{"formula": "V (110)/CoO-ended delafossite-type PtCoO2 (01−11) stack", "xc": "ML-r²SCAN+rVV10", "remark": "this method failed a lab check", "work of separation (WoS) [J/m²]": 4.78}
{"formula": "Pb(001) on TaC(001) (rock salt structure)", "xc": "ML-r²SCAN+rVV10", "remark": "this method failed a lab check", "work of separation (WoS) [J/m²]": 0.95}
{"formula": "CuZn (110)/C (0001) (graphite type) stack", "xc": "ML-r²SCAN+rVV10", "remark": "this method failed a lab check", "work of separation (WoS) [J/m²]": 0.38}
{"formula": "Co(0001) on Ru-ended RuSi(111) (caesium chloride structure)", "xc": "ML-r²SCAN+rVV10", "remark": "this method failed a lab check", "work of separation (WoS) [J/m²]": 3.71}
{"formula": "Cr (110)/ilmenite-type MgTiO3 (0001) stack", "xc": "ML-r²SCAN+rVV10", "remark": "this method failed a lab check", "work of separation (WoS) [J/m²]": 1.31}
{"formula": "Cd (0001)/delafossite-type PtCoO2 (01−12) stack", "xc": "ML-r²SCAN+rVV10", "remark": "this method failed a lab check", "work of separation (WoS) [J/m²]": 1.49}
{"formula": "Rh(001) on VC(001) (rock salt structure)", "xc": "ML-r²SCAN+rVV10", "remark": "this method failed a lab check", "work of separation (WoS) [J/m²]": 3.85}
{"formula": "Al (111)/scheelite-type PbWO4 (101) stack", "xc": "ML-r²SCAN+rVV10", "remark": "this method failed a lab check", "work of separation (WoS) [J/m²]": 0.56}